Surrogate-model predictions

formula & theory & remark & work of separation W_sep [J/m²] \\
\hline
P6_3/mmc V2GaC(10-10)/I4/mmm Pt2Si(112) & estimated r2SCAN+rVV10 & - & 2.14 \\
Pm-3m YbPd(110) on Immm Rb2PtS2(001) & estimated r2SCAN+rVV10 & this method failed a lab check: work of separation & 0.86 \\
P-4m2 InGaSb2(112) [zincblende (110)]/Cmcm NaAlF4(010) & estimated r2SCAN+rVV10 & - & 0.19 \\
P4/mmm TiAl(101)/Fm-3m Cu(111) & estimated r2SCAN+rVV10 & - & 3.48 \\
Pm-3m TbMg(110)/Fm-3m KCl(110) & estimated r2SCAN+rVV10 & this method failed a lab check: work of separation & 0.43 \\
F-43m InP(100)/R-3m LiRhO2(10-14) & estimated r2SCAN+rVV10 & - & 1.5 \\
P4/mmm Ba2Nb5O9(001) on Fd-3m ZnGa2O4(100) & estimated r2SCAN+rVV10 & this method failed a lab check: work of separation & 2.07 \\
I4/mmm Pa(110)/Fddd RuGa2(010) & estimated r2SCAN+rVV10 & this method failed a lab check: work of separation & 3.85 \\
P-3m1 Ta2C(0001)/P4/mmm MnAl(201) & estimated r2SCAN+rVV10 & - & 4.07 \\
Cmcm NbB(010) on P63mc AlN(10-10) & estimated r2SCAN+rVV10 & this method failed a lab check: work of separation & 2.96 \\
Pm-3m YMg(100)/Pm-3m NiAl(110) & estimated r2SCAN+rVV10 & - & 2.61 \\
Cmcm Pd3S(001)/C2/m AlNbO4(110) & estimated r2SCAN+rVV10 & this method failed a lab check: work of separation & 1.12 \\
Fd-3m Si(110)/I-42d ZnSnP2(100) & estimated r2SCAN+rVV10 & - & 1.61 \\
P63/mmc WS2(0001) on Cmce KO(111) & estimated r2SCAN+rVV10 & - & 0.3 \\
R-3m Ba2NF(0001) on R-3m TlSbTe2(01-12) & estimated r2SCAN+rVV10 & - & 0.45 \\
Pm-3m MgAg(110)/R-3m CuCrO2(1-102) & estimated r2SCAN+rVV10 & this method failed a lab check: work of separation & 1.29 \\
Pnma ThSe2(100) on Pm-3m KMgF3(100) & estimated r2SCAN+rVV10 & - & 0.22 \\
Cmcm CaSO4(100)/P4_2/mnm MgF2(110) & estimated r2SCAN+rVV10 & - & 1.1 \\
Fm-3m ScSb(100)/Fm-3m RbI(100) & estimated r2SCAN+rVV10 & this method failed a lab check: work of separation & 0.25 \\
Pm-3m SmRh(110)/R-3m MoB2(10-11) & estimated r2SCAN+rVV10 & - & 3.62 \\
Im-3m Fe(100)/P4_2/mnm CrO2(100) & estimated r2SCAN+rVV10 & - & 2.13 \\
I-42d AgGaSe2(101) on F-43m InP(110) & estimated r2SCAN+rVV10 & - & 0.65 \\
C2/m NbTe2(20-1)/Fm-3m HfN(100) & estimated r2SCAN+rVV10 & - & 1.55 \\
Fd-3m YNi2(111) on Pm-3m TbZn(110) & estimated r2SCAN+rVV10 & - & 2.67 \\
P-3m1 Ta2C(01-11)/P4/mbm Nb3Si2(111) & estimated r2SCAN+rVV10 & - & 4.28 \\
Pm-3m NbRh3(110)/Pm-3m NbIr3(110) & estimated r2SCAN+rVV10 & - & 7.15 \\
Fm-3m ThO2(111)/P6_3/mmc MoSe2(0001) & estimated r2SCAN+rVV10 & - & 0.37 \\
P6_3/mmc Nb2GaC(10-10)/P4_2/mnm RuO2(100) & estimated r2SCAN+rVV10 & - & 2.7 \\
Fd-3m YPt2(110)/Fm-3m ScB12(100) & estimated r2SCAN+rVV10 & - & 3.02 \\
Ga(010) on ZnTiO3(10−14) (ilmenite structure) & estimated r2SCAN+rVV10 & this method failed a lab check: a work of adhesion's change between two substrates & 0.85 \\
P6_3/mmc Cd(0001)/P6_3/mmc Tm(0001) & estimated r2SCAN+rVV10 & - & 2.07 \\
Cmce Ba2PdF6(100) on P4/nmm TmOI(001) & estimated r2SCAN+rVV10 & - & 0.17 \\